Q: What does ML-r2SCAN give for CoPd (space group Pm-3m)?
A: The estimated E_g is 0.00 eV.

Q: What does ML-HSE06 give for chromium at the tin position (Cr_Sn) in Sn8MnPb7Te16 (space group Cm) (remark: further charges may be stable)?
A: The E(0/-) - E_VBM is 0.24 eV.

Q: What does ML-r2SCAN give for LaAg2GaAl (space group P4/nmm)?
A: The plasma energy ħω_p is 4.79 eV.

Task: estimate the ML-r2SCAN result for a (100)-oriented surface of ordered Hf0.5Ti0.5O2 (space group P21).
Answer: surface energy σ 1.30 J/m²

Q: What does ML-r²SCAN+rVV10 with HSE06 band edges give for MoS2 monolayer supported on Pt (111) (remark: this method failed a lab check)?
A: The electron Schottky barrier is 0.88 eV.

Task: estimate the ML-r²SCAN+rVV10 result for the rhombohedral MnTiO3 (10-14)/orthorhombic Hf3AlN (001) interface (remark: this method failed a lab check).
Answer: ideal work of separation (W_sep) 2.54 J/m²

Q: What does ML-r²SCAN, quasi-harmonic to first order give for Zr2LuGe2B4 (space group P21/c)?
A: The α_V/3 at room temperature (r2SCAN) is 7.4 ppm/°C.

Q: What does ML-HSE06 with spin–orbit coupling give for a GaAsP (P content 87.5%)/AlGaAs (Al content 25%) heterostructure on GaP(001) (remark: this method failed a lab check)?
A: The valence band lineup (GaAs0.125P0.875 measured from Al0.25Ga0.75As) is -0.46 eV.

Task: estimate the ML-r2SCAN result for Sc5Si3 (space group P63/mcm).
Answer: estimated E_g 0.00 eV

Q: What does ML-PBEsol give for Ca5SiGe3 (space group Imm2)?
A: The shear modulus is 29.3 GPa.

Task: estimate the ML-HSE06 with spin–orbit coupling result for a Hg0.3125Zn0.6875Se0.375Te0.625/Hg0.125Zn0.375Mg0.5S0.125Te0.875 heterostructure on ZnTe(110) (remark: this method failed a lab check).
Answer: valence band lineup (Hg0.3125Zn0.6875Se0.375Te0.625 measured from Hg0.125Zn0.375Mg0.5S0.125Te0.875) 0.21 eV

Task: estimate the ML-r²SCAN+rVV10 with HSE06 band edges result for Fd-3m LuRh2(100) on I-42m Cu2HgGeS4(110) (remark: this method failed a lab check).
Answer: electron Schottky barrier 0.37 eV

Task: estimate the ML-r2SCAN result for caesium nitrite (space group P3121).
Answer: enthalpy of formation -0.99 eV atom⁻¹

Q: What does ML-r²SCAN+rVV10 with HSE06 band edges give for copper at the magnesium position (Cu_Mg) in ZnCd2MgSe4 (space group I-4) (Δμ at the growth limit of lowest defect ΔH_f) (remark: further charges may be stable)?
A: The ΔH_f (E_F = E_VBM + E_g/2) is 0.44 eV.

Q: What does ML-r2SCAN give for AlScLa2O6 (space group R-3)?
A: The optical dielectric constant is 4.53.

Task: estimate the ML-r2SCAN result for double perovskite NdSr2SbO6 (temperature: 300 K).
Answer: lattice thermal conductivity without isotope scattering 2.63 W/mK